Estimated by a model fitted to DFT

Task: estimate the ML-predicted r2SCAN result for Se on interstitial sites with charge -2 in zinc-blende GaP.
Answer: migration barrier 1.1 eV

Task: estimate the ML-estimated HSE06 result for the first-neighbour pair formed by Be occupying one Al site and a single Al vacancy in sapphire (Al2O3).
Answer: energy released by the reaction Be_Al(+1) + v_Al(+2) → Be_Al–v_Al(+3) 0.23 eV

Task: estimate the ML-HSE06 result for the Ga_i-H_i pair in wurtzite GaN.
Answer: energy lowering upon pairing, Ga_i(+3) + H_i(+1) → Ga_i–H_i(+4) -0.98 eV

Q: What does ML-HSE06 give for interstitial Li as a nearest neighbour of the K_i defect in zinc-blende SiGe (space group F-43m) (an ordered alloy)?
A: The binding energy, neutral complex from neutral partners is 0.1 eV.

Q: What does ML-predicted HSE06 give for F on Se's site next to a vacancy of Zn in zinc-blende ZnSe (space group F-43m)?
A: The neutral-state association energy is 3.02 eV.

Q: What does ML-estimated HSE06 give for a complex of As replacing a N atom and Cd at an Al site in wurtzite AlN?
A: The binding energy of the +4 complex is 2.61 eV.

Q: What does estimated r2SCAN give for the 0 state of N substituting C and migrating via a C vacancy in SiC (space group P63mc) (4H)?
A: The activation energy for migration is 4.05 eV.

Task: estimate the surrogate HSE06 result for the Zn_In substitutional defect with a vacancy left by a missing O atom as its nearest neighbour in crystalline InGaZnO4, with Ga and Zn ordered in rows.
Answer: binding energy for E_F pinned at the conduction band's bottom 0.21 eV

Task: estimate the surrogate r2SCAN result for N(i), q = -1 in HfO2 (monoclinic).
Answer: long-range migration barrier 1.85 eV

Task: estimate the ML-estimated HSE06 result for the H interstitial next to substitutional Ti on the Zn site in zinc-blende ZnTe (remark: shallow levels aren't counted).
Answer: thermodynamic charge transition level (+1/-1) from the valence band 1.26 eV

Q: What does ML-estimated HSE06 give for a C vacancy paired with an extra, interstitial Na atom in diamond (remark: shallow levels aren't counted)?
A: The transition level above valence band (-1/-2) is 5.25 eV.

Q: What does surrogate r2SCAN give for Nb migration by the interstitial mechanism in ZrO2 (space group P42/nmc) (tetragonal, charge +5)?
A: The diffusion barrier is 2.9 eV.

Task: estimate the ML-predicted r2SCAN result for Se on the O site paired with a O vacancy, q = -2 in hexagonal La2O3.
Answer: rate-limiting migration barrier 3.13 eV

Task: estimate the estimated HSE06 result for Sc on Ga's site next to a vacancy of Ga in β-Ga2O3.
Answer: fixed-charge binding energy (q = -3) 0.17 eV

Q: What does estimated HSE06 give for the Sn_Si-V_O pair in α-quartz SiO2 (remark: shallow levels aren't counted)?
A: The transition level above valence band (0/-1) is 6.23 eV.

Task: estimate the ML-predicted HSE06 result for a complex of substitutional B on the Sn site and Mo substituting for Sn at nearest-neighbour separation in litharge-type SnO.
Answer: association energy for B_Sn(0) + Mo_Sn(+1) → B_Sn–Mo_Sn(+1) 0.64 eV

Q: What does ML-HSE06 give for the Fe interstitial paired with substitutional Ru on the Si site at nearest-neighbour distance in Si-I (remark: shallow levels aren't counted)?
A: The transition level below conduction band (+2/+1) is 0.69 eV.

Q: What does estimated r2SCAN give for interstitial Sb atoms, q = +3 in BeO (space group P63mc) (wurtzite)?
A: The rate-limiting migration barrier is 2.77 eV.

Task: estimate the ML-HSE06 result for a complex of Sn in place of one Ga atom and Ta substituting for Ga in zinc-blende GaAs (remark: shallow levels aren't counted).
Answer: E(+2/+1) − E_VBM 0.63 eV

Task: estimate the ML-estimated r2SCAN result for vacancy-mediated Ge diffusion in NiSi2 (space group Fm-3m) (fluorite-type, on Si's site, paired with a vacancy of Si).
Answer: migration energy 1.61 eV

Q: What does estimated HSE06 give for Y replacing a W atom beside a Sn_W substitution in 2H-WS2 (remark: shallow levels aren't counted)?
A: The transition level above valence band (0/-1) is 0.33 eV.

Task: estimate the surrogate HSE06 result for Fe_int, q = +2 in ZnO (space group P63mc) (wurtzite).
Answer: activation energy for migration 0.91 eV

Task: estimate the surrogate HSE06 result for the Zn_Y-Zn_Y pair in cubic Y2O3 (space group Ia-3).
Answer: binding energy (positive if they attract) (between neutral defects) 1.11 eV

Task: estimate the surrogate HSE06 result for one Mg atom in place of a host Si atom immediately neighbouring Zr at a site normally held by Si in beta-Si3N4 (space group P63/m) (remark: shallow levels aren't counted).
Answer: E(+1/0) − E_VBM 0.16 eV

Q: What does ML-estimated r2SCAN give for F_Ti + V_Ti complex in TiN (rock-salt)?
A: The activation energy for migration is 3.59 eV.

Task: estimate the ML-predicted HSE06 result for one In atom in place of a host O atom immediately neighbouring W on the In sublattice in bixbyite In2O3 (remark: shallow levels aren't counted).
Answer: location of ε(+8/+6) above the valence band edge 0.61 eV

Task: estimate the ML-predicted HSE06 result for a single Zr vacancy as a nearest neighbour of B at a site normally held by Zr in zircon-type ZrSiO4.
Answer: charge-conserving binding energy for B_Zr(-1) + v_Zr(-4) → B_Zr–v_Zr(-5) -0.43 eV

Q: What does ML-HSE06 give for Bi substituting for Ge adjacent to the Zn_Ge substitutional defect in Ge-I?
A: The binding energy (attraction positive) for Bi_Ge(+1) + Zn_Ge(-2) → Bi_Ge–Zn_Ge(-1) is 0.8 eV.

Task: estimate the surrogate HSE06 result for the nearest-neighbour configuration of substitutional Sc on the B site and the In-on-B substitution in h-BN (remark: shallow levels aren't counted).
Answer: 0/-1 charge-state transition energy above the VBM 4.65 eV

Task: estimate the ML-HSE06 result for As on O's site next to Ni on Hf's site in hafnon, HfSiO4.
Answer: complex binding energy, As_O(+4) + Ni_Hf(0) → As_O–Ni_Hf(+4) 3.81 eV

Q: What does ML-HSE06 give for Sr occupying one W site next to the Zr-on-W substitution in bulk 2H-WSe2?
A: The pair binding energy (Sr_W(+1) + Zr_W(0) → Sr_W–Zr_W(+1)) is 1 eV.

Task: estimate the estimated HSE06 result for the first-neighbour pair formed by one Mg atom in place of a host Si atom and Te on the N sublattice in sinoite (Si2N2O) (remark: shallow levels aren't counted).
Answer: -1/-3 thermodynamic level (from VBM) 6.26 eV